{"compound": "amorphous Hf73Y21Mo6 oxide", "method": "ML-r2SCAN+rVV10", "remark": "a learned potential made the glass", "elastic modulus [GPa]": 135}
{"compound": "Nd2Si3O9", "space_group": "P-1, No. 2", "method": "ML-r2SCAN0", "ε_inf": 3.0}
{"compound": "TaAuNi6", "space_group": "Pmm2, No. 25", "method": "ML-DFT-r2SCAN", "shear modulus [GPa]": 81}
{"compound": "Ge2SiS6", "space_group": "Ibam, No. 72", "system": "at T = 300 K", "method": "ML-r2SCAN+rVV10", "monoisotopic lattice thermal conductivity [W m⁻¹ K⁻¹]": 4}